# A fitted model's guesses

[ML-r2SCAN] Mg7Po2H24Rh4 [#2]: mean sound speed = 2.58 km/s
[ML-r²SCAN+rVV10] Li6SbN [#67]: mean sound speed = 3.96 km/s
[ML-r2SCAN] YScIr6 [#123]: mean sound speed = 2.76 km/s
[ML-r²SCAN+U] FeGeSeO6 [P-31c]: mean sound speed = 4.29 km/s
[ML-r2SCAN] Y3ZrTi [Amm2]: mean sound speed = 2.74 km/s
[ML-r2SCAN] BaCa(ZrO3)2 [P321]: mean sound speed = 4.29 km/s
[ML-r2SCAN] Ag2Zn2Ti5 [#123]: mean sound speed = 2.99 km/s
[ML-r²SCAN+rVV10] C10H12BrNO3 [#2]: mean sound speed = 2.01 km/s
[ML-r²SCAN+rVV10] TiTeSe [R3m]: mean sound speed = 2.01 km/s
[ML-r²SCAN+U] MnScHf(AsO4)3 [#161]: mean sound speed = 3.59 km/s
[ML-r²SCAN+rVV10] Ba2As2S5 [#29]: mean sound speed = 2.27 km/s
[ML-r2SCAN] CaMgGe2F12 [#129]: mean sound speed = 3.29 km/s
[ML-r2SCAN] Ru7Ni5 [#164]: mean sound speed = 3.90 km/s
[ML-r²SCAN+U] cobalt metagermanate [#1]: mean sound speed = 3.84 km/s
[ML-r2SCAN] Au2GeSb2 [#12]: mean sound speed = 1.66 km/s
[ML-r2SCAN] NaCa3Cu2Pd8Au6 [#160]: mean sound speed = 2.13 km/s